According to ML-r²SCAN+rVV10 with HSE06 band edges, P63mc BeO (10-10) deposited on P-3m1 BaMg2Bi2 (0001) has a valence offset (film less substrate) of -5.45 eV.
At the ML-r²SCAN+rVV10 level, TaAg2SbO6 (#14) shows a hole mass of 4.4 m_e.